Task: estimate the ML-r2SCAN and HSE06 result for ordered Ag2Se0.5S0.5 in P4mm, no. 99.
Answer: high-frequency dielectric constant ε∞ 6.70

Q: What does ML-r2SCAN+U and HSE06 give for K3Ca2UO6 in C2/m, no. 12?
A: The high-frequency dielectric constant ε∞ is 3.19.

Q: What does ML-r²SCAN give for Si7Ag2O8F14 in P-1, no. 2?
A: The high-frequency dielectric constant ε∞ (r2SCAN) is 2.08.

Q: What does ML-r²SCAN give for NaIn2AgGeS6 in P-1, no. 2?
A: The high-frequency dielectric constant ε∞ (r2SCAN) is 5.34.

Task: estimate the ML-HSE06 result for CuCaFe4O8 in C2/m.
Answer: high-frequency dielectric constant ε∞ 4.98

Task: estimate the ML-r²SCAN result for Sm3Y3Fe2O12 in R3m, no. 160.
Answer: high-frequency dielectric constant ε∞ (r2SCAN) 4.62

Q: What does ML-HSE06 give for BaTe3S6 in Ibca, no. 73?
A: The high-frequency dielectric constant ε∞ is 8.5.

Task: estimate the ML-r²SCAN result for KNaNdNbO5 in P4/nmm, no. 129.
Answer: high-frequency dielectric constant ε∞ 3.35

Q: What does ML-r²SCAN give for C19H16ClNO3 in P21?
A: The high-frequency dielectric constant ε∞ (r2SCAN) is 2.91.

Task: estimate the ML-r2SCAN0 result for Sr3Sc2Si3O12 in Ia-3d, no. 230.
Answer: high-frequency dielectric constant ε∞ 3.03

Task: estimate the ML-HSE06 result for Zn2Pt3O8 in C2/m, no. 12.
Answer: high-frequency dielectric constant ε∞ 5.54

Task: estimate the ML-r²SCAN result for C14H12N2O3 in P-1, no. 2.
Answer: high-frequency dielectric constant ε∞ 3.12